According to an ML model of the study of a defect (r2SCAN+rVV10, against HSE06's band edges), interstitial Zn in cubic ordered In0.75Ga0.25As (#215) (remark: further charges may be stable) has an E_form (mid-gap Fermi level, growth conditions favoring the defect) of 1.03 eV.

At the ML model of the study of a defect (r2SCAN, against HSE06's band edges) level, interstitial H in hexagonal Mg4As2Te (#194) (remark: further charges may be stable) shows an E_form (mid-gap Fermi level, growth conditions favoring the defect) of 1.56 eV.

According to ML-r2SCAN with HSE06 band edges, a substitutional Co impurity at the Sc site in tetragonal Sc2WO6 (#136) (in the growth that favours it most) (remark: further charges may be stable) has a formation energy with the Fermi level at midgap of 0.65 eV.

At the ML-r2SCAN+rVV10 with HSE06 band edges level, a Co-on-Hf antisite defect in monoclinic ordered Hf0.5Ti0.5CoBi (#6) (in the growth that favours it most) (remark: further charges may be stable) shows a formation energy with the Fermi level at midgap of 2.28 eV.

According to ML-r2SCAN with HSE06 band edges, a substitutional Cu impurity at the Be site in trigonal Zn3Be2O5 (#143) (in the growth that favours it most) (remark: further charges may be stable) has a formation energy with the Fermi level at midgap of 0.88 eV.

According to ML-r2SCAN with HSE06 band edges, a La-on-O antisite defect in monoclinic La4Ti3O12 (#14) (in the growth that favours it most) (remark: further charges may be stable) has a formation energy with the Fermi level at midgap of -0.10 eV.

According to ML-r2SCAN+rVV10 with HSE06 band edges, interstitial Cu in monoclinic AgCO2 (#14) (in the growth that favours it most) (remark: further charges may be stable) has a formation energy with the Fermi level at midgap of 2.20 eV.

At the ML model of the study of a defect (r2SCAN, against HSE06's band edges) level, a substitutional C impurity at the O site in tetragonal Mg3BeO4 (#121) (remark: further charges may be stable) shows an E_form (mid-gap Fermi level, growth conditions favoring the defect) of 4.45 eV.